Estimated by a model fitted to DFT

When tetragonal MoO₂(001) on top of cubic HoRh(110) is calculated with ML-predicted r2SCAN+rVV10, the W_sep is 2.9 J/m2. When orthorhombic W₂C(010) on top of trigonal Ti₆O(101̄0) is calculated with ML-predicted r2SCAN+rVV10, the W_sep is 6.9 J/m2. When cubic Ti₃InN(100) on top of monoclinic TlAsS₂(001) is calculated with ML-predicted r2SCAN+rVV10 (remark: this method failed a lab check: work of separation), the W_sep is 2.9 J/m2. We ran ML-predicted r2SCAN+rVV10 on tetragonal BaSrTi₂O₆(100) [perovskite (110)] on top of tetragonal Cu₂WS₄(001) and found that its W_sep is 0.3 J/m2. When tetragonal TiAl(101) on top of tetragonal Pd₄S(001) is calculated with ML-predicted r2SCAN+rVV10, the W_sep is 4.6 J/m2. When hexagonal FeSn(0001) on top of trigonal Co₂AlSi₂(0001) is calculated with ML-predicted r2SCAN+rVV10, the W_sep is 3.2 J/m2. When cubic Rh(100) on top of monoclinic ZnAs₂(100) is calculated with ML-predicted r2SCAN+rVV10 (remark: this method failed a lab check: work of separation), the W_sep is 2.3 J/m2. We ran ML-predicted r2SCAN+rVV10 on tetragonal CuInS₂(110) on top of trigonal Si₃N₄(101̄0) and found that its W_sep is 1.8 J/m2. When P42/mnm CrO2(101) on Fm-3m Rh(111) is calculated with ML-predicted r2SCAN+rVV10, the W_sep is 2.5 J/m2. When orthorhombic ZrPtGe(001) on top of tetragonal CsN₃(110) is calculated with ML-predicted r2SCAN+rVV10 (remark: this method failed a lab check: work of separation), the W_sep is 0.4 J/m2. We ran ML-predicted r2SCAN+rVV10 on P63/mmc MnAs(10-10) on R-3m Bi4Se3(0001) and found that its W_sep is 0.5 J/m2. We ran ML-predicted r2SCAN+rVV10 on tetragonal Hf₂Ge(112) on top of tetragonal BaTe₃(101) (remark: this method failed a lab check: work of separation) and found that its W_sep is 2.2 J/m2. When cubic Al(100) on top of orthorhombic ZrGe(110) is calculated with ML-predicted r2SCAN+rVV10, the W_sep is 2.1 J/m2. When W(111) (Pm3̄n) on top of hexagonal Tm(0001) is calculated with ML-predicted r2SCAN+rVV10, the W_sep is 4.2 J/m2. When trigonal ZrSe₂(0001) on top of orthorhombic SnS(100) is calculated with ML-predicted r2SCAN+rVV10, the W_sep is 0.4 J/m2. We ran ML-predicted r2SCAN+rVV10 on Fddd BaAu2P4(001) on Fm-3m Ar(111) and found that its W_sep is 0.2 J/m2.